Estimated by a model fitted to DFT

I4122 CdAs2(100) on P63/mmc Sc2O2S(0001) by ML-estimated r²SCAN+rVV10 => interfacial work of separation 0.5 J/m²
rock-salt NaI(100)/tetragonal RbAlF$_4$(001) by ML-estimated r²SCAN+rVV10 => interfacial work of separation 0.14 J/m²
Sn(100) in contact with CaMoO$_4$(112) by ML-estimated r²SCAN+rVV10 (remark: this method failed a lab check: a work of adhesion's change between two substrates) => interfacial work of separation 0.4 J/m²
P63/mmc Re(0001) on Imm2 SrSi6N8(010) by ML-estimated r²SCAN+rVV10 (remark: this method failed a lab check: work of separation) => interfacial work of separation 2.89 J/m²
hexagonal AlB$_2$(10$\bar{1}$1)/hexagonal BN(0001) by ML-estimated r²SCAN+rVV10 (remark: this method failed a lab check: work of separation) => interfacial work of separation 0.33 J/m²
hexagonal Dy(0001)/hexagonal LiO(10$\bar{1}$0) by ML-estimated r²SCAN+rVV10 (remark: this method failed a lab check: work of separation) => interfacial work of separation 5.88 J/m²
Im-3m Fe(110) on Fm-3m NaF(100) by ML-estimated r²SCAN+rVV10 (remark: this method failed a lab check: work of separation) => interfacial work of separation 0.35 J/m²
Pm-3m Ca3PN(100) on Cmcm SnSe(010) by ML-estimated r²SCAN+rVV10 => interfacial work of separation 0.9 J/m²
orthorhombic FeAl$_3$Si$_2$(100)/α-Pa(101) by ML-estimated r²SCAN+rVV10 => interfacial work of separation 3.3 J/m²
cubic YSe(100)/tetragonal WSi$_2$(001) by ML-estimated r²SCAN+rVV10 => interfacial work of separation 1.92 J/m²
hexagonal Nd(0001)/tetragonal Zr$_2$Ni(101) by ML-estimated r²SCAN+rVV10 => interfacial work of separation 2.66 J/m²
Co(0001) in contact with BaWO$_4$(001) by ML-estimated r²SCAN+rVV10 (remark: this method failed a lab check: a work of adhesion's change between two substrates) => interfacial work of separation 0.76 J/m²
cubic Laves phase PrPt$_2$(110)/orthorhombic SrNbO$_3$(010) by ML-estimated r²SCAN+rVV10 => interfacial work of separation 2.47 J/m²
Fm-3m Cu(111) on Pm-3m LaCd(100) by ML-estimated r²SCAN+rVV10 => interfacial work of separation 2.55 J/m²
Fm-3m PbS(110) on P63/m Ba4Ta2O9(0001) by ML-estimated r²SCAN+rVV10 => interfacial work of separation 0.74 J/m²
fcc Cu(110)/orthorhombic PtGe$_2$(110) by ML-estimated r²SCAN+rVV10 => interfacial work of separation 2.51 J/m²
cubic Na$_2$Se(111)/cubic CdS(100) by ML-estimated r²SCAN+rVV10 => interfacial work of separation 0.75 J/m²
cubic ScAs(100)/tetragonal Pd$_4$Se(001) by ML-estimated r²SCAN+rVV10 => interfacial work of separation 2.47 J/m²
tetragonal Ti$_5$Te$_4$(100)/bcc Cr(111) by ML-estimated r²SCAN+rVV10 => interfacial work of separation 1.82 J/m²
P4/mmm SrNb4O6(001) on P-1 Nb2Se9(010) by ML-estimated r²SCAN+rVV10 (remark: this method failed a lab check: work of separation) => interfacial work of separation 1.37 J/m²
orthorhombic InVO$_4$(010)/cubic GaAs(110) by ML-estimated r²SCAN+rVV10 => interfacial work of separation 1.22 J/m²
cubic LaPt$_2$(111)/trigonal Ta$_2$C(01$\bar{1}$1) by ML-estimated r²SCAN+rVV10 => interfacial work of separation 2.98 J/m²
rock-salt HgPo(100)/cubic ZrC(100) by ML-estimated r²SCAN+rVV10 => interfacial work of separation 1.19 J/m²
β-NaN$_3$(01$\bar{1}$2)/hexagonal MoSe$_2$(0001) by ML-estimated r²SCAN+rVV10 => interfacial work of separation 0.24 J/m²